Machine-learning estimates, not calculations

Q: What does ML-estimated HSE06 give for a nitrogen–silver defect pair (N_i–Ag_Al) in theta-Al2O3 (space group C2/m) (remark: shallow levels aren't counted)?
A: The transition level ε(+/0) measured down from the CBM is 5.57 eV.

Task: estimate the surrogate HSE06 result for a magnesium–gallium defect pair (Mg_In–Ga_Zn) in Ga1 In1 O4 Zn1 (space group P2/m) (an ordered alloy) (remark: shallow levels aren't counted).
Answer: transition level ε(+/0) measured down from the CBM 2.83 eV

Task: estimate the estimated HSE06 result for a titanium–iron defect pair (Ti_Al–Fe_Al) in Al1 N1 (remark: shallow levels aren't counted).
Answer: transition level ε(0/-) measured down from the CBM 1.54 eV

Q: What does surrogate HSE06 give for a selenium–sulfur defect pair (Se_C–S_C) in 4H-SiC (remark: shallow levels aren't counted)?
A: The transition level ε(+/0) measured down from the CBM is 0.38 eV.

Q: What does estimated HSE06 give for Al on Zr's site next to a vacancy of O in HfZrO4 (space group Pc) (an ordered alloy) (remark: shallow levels aren't counted)?
A: The transition level ε(2+/+) measured down from the CBM is 4.91 eV.

Task: estimate the ML-predicted HSE06 result for a vacancy of O next to interstitial Ni in HfO2 (space group Pca21) (remark: shallow levels aren't counted).
Answer: transition level ε(3+/2+) measured down from the CBM 3.71 eV